Machine-learning estimates, not calculations

## P6/mmm LaGa2(10-11) on P42/mnm GeO2(100)
ML-r2SCAN+rVV10 results
remark: this method failed a lab check: work of separation
work of separation: 1.52 J/m²

## double perovskite Ca₃WO₆(001) with a tetragonal AgLaOS(001) overlayer
ML-r2SCAN+rVV10 results
work of separation: 1.48 J/m²

## P63mc BeO(10-10) on Pnnm CaBr2(010)
ML-r2SCAN+rVV10 results
work of separation: 0.71 J/m²

## cubic LuRh₂(110) with an orthorhombic FeB(110) overlayer
ML-r2SCAN+rVV10 results
work of separation: 4.28 J/m²

## hexagonal BaAgSb(112̄0) with a hexagonal LiPd(0001) overlayer
ML-r2SCAN+rVV10 results
remark: this method failed a lab check: work of separation
work of separation: 1.72 J/m²

## tetragonal Cu₂ZnGeS₄(001) with a face-centered cubic Au(111) overlayer
ML-r2SCAN+rVV10 results
remark: this method failed a lab check: work of separation
work of separation: 0.95 J/m²

## tetragonal Cu₂CdSiTe₄(110) with a rhombohedral PdCoO₂(011̄2) overlayer
ML-r2SCAN+rVV10 results
remark: this method failed a lab check: work of separation
work of separation: 0.87 J/m²

## FeSi-type PdGa(110) with a hexagonal Hf(0001) overlayer
ML-r2SCAN+rVV10 results
work of separation: 3.6 J/m²

## cubic SiC₂N₄(100) with a cubic YN(100) overlayer
ML-r2SCAN+rVV10 results
work of separation: 1.11 J/m²

## Li(110) on ZrSiO4(100) (zircon structure)
ML-r2SCAN+rVV10 results
remark: this method failed a lab check: a work of adhesion's change between two substrates
work of separation: 1.25 J/m²

## Fm-3m Al(111) on P21/c Co2Al9(011)
ML-r2SCAN+rVV10 results
work of separation: 2.18 J/m²

## Hf(0001)/NbN(001) interface
ML-r2SCAN+rVV10 results
remark: this method has passed no lab check, and failed one on pairs that react
work of separation: 3.14 J/m²